A fitted model's guesses (not first-principles results)

Sr₃TeSe₂ (#71), F-on-Se substitution by ML-r2SCAN+rVV10 with HSE06 band edges (remark: further charges may be stable) => E(0/-) - E_VBM 2.8 eV
barium hydroxide iodide (Ba(OH)I) (#62), N-on-O substitution by ML-hybrid DFT (HSE06) (remark: further charges may be stable) => E(0/-) - E_VBM 2.8 eV
RbTi₂P₃O₁₂ (#148), O vacancy defect by ML-r2SCAN with HSE06 band edges (remark: further charges may be stable) => E(0/-) - E_VBM 4.2 eV
CuNaSi₆As₆ (#10), Ca-on-Cu substitution by ML-r2SCAN+rVV10 with HSE06 band edges (remark: further charges may be stable) => E(0/-) - E_VBM 1.4 eV
NH₄F·NH₃ (#29), F on the H site by ML-hybrid DFT (HSE06) (remark: further charges may be stable) => E(0/-) - E_VBM 4.1 eV
Zr₁₁ScLiO₂₃ (#1), Zr on the Li site by ML-DD-RSH-CAM (remark: further charges may be stable) => E(0/-) - E_VBM 2.5 eV
K8BaSr3As16O48 (P-1), interstitial O by ML-hybrid DFT (HSE06) (remark: further charges may be stable) => E(0/-) - E_VBM 2.6 eV
LiCuHgGeS4 (I-4), Li on Hg's site by ML-r2SCAN with HSE06 band edges (remark: further charges may be stable) => E(0/-) - E_VBM 0.1 eV
Mg2CdZnSe4 (I-42m), Li on Cd's site by ML-r2SCAN+rVV10 with HSE06 band edges (remark: further charges may be stable) => E(0/-) - E_VBM 0.6 eV
AsS (Pbcn), N on S's site by ML-r2SCAN+rVV10 with HSE06 band edges (remark: further charges may be stable) => E(0/-) - E_VBM 0.1 eV
Al₄P₂SeS (#82), Ir-on-Al substitution by ML-r2SCAN with HSE06 band edges (remark: further charges may be stable) => E(0/-) - E_VBM 1.4 eV
zinc metatitanate (ZnTiO₃) (#161), interstitial H atom by ML-hybrid DFT (HSE06) (remark: further charges may be stable) => E(0/-) - E_VBM 4.3 eV
In₄AsP₃ (#215), Si-on-P substitution by ML-r2SCAN+rVV10 with HSE06 band edges (remark: further charges may be stable) => E(0/-) - E_VBM 0.1 eV
CaMgTe₂O₆ (#15), Li-on-Ca substitution by ML-r2SCAN with HSE06 band edges (remark: further charges may be stable) => E(0/-) - E_VBM 1.2 eV
BN (F-43m), C on N's site by ML-r2SCAN with HSE06 band edges (remark: further charges may be stable) => E(0/-) - E_VBM 1.1 eV
IrBiSbO₇ (#2), Bi vacancy defect by ML-r2SCAN with HSE06 band edges (remark: further charges may be stable) => E(0/-) - E_VBM 0.6 eV
Sr₃P₆O₆N₈ (#147), N vacancy defect by ML-r2SCAN with HSE06 band edges (remark: further charges may be stable) => E(0/-) - E_VBM 2.9 eV
LaInTe2 (I41/amd), In on Te's site by ML-DD-RSH-CAM (remark: further charges may be stable) => E(0/-) - E_VBM 0.3 eV
lithium beryllium silicate (Li₂BeSiO₄) (#121), Cr-on-Li substitution by ML-hybrid DFT (HSE06) (remark: further charges may be stable) => E(0/-) - E_VBM 6.8 eV
Al₂Cu₂SeS₃ (#5), Cr-on-Cu substitution by ML-hybrid DFT (HSE06) (remark: further charges may be stable) => E(0/-) - E_VBM 2.7 eV
scandium niobate (ScNbO₄) (#2), Cr-on-Nb substitution by ML-hybrid DFT (HSE06) (remark: further charges may be stable) => E(0/-) - E_VBM 2.1 eV
scandium vanadate (ScVO₄) (#141), N-on-O substitution by ML-r2SCAN with HSE06 band edges (remark: further charges may be stable) => E(0/-) - E_VBM 2.0 eV
potassium tetrathionate (KS₂O₃) (#9), Sc-on-O substitution by ML-r2SCAN with HSE06 band edges (remark: further charges may be stable) => E(0/-) - E_VBM 3.1 eV
Sr₄SbAsO (#107), Cu-on-Sr substitution by ML-hybrid DFT (HSE06) (remark: further charges may be stable) => E(0/-) - E_VBM 0.1 eV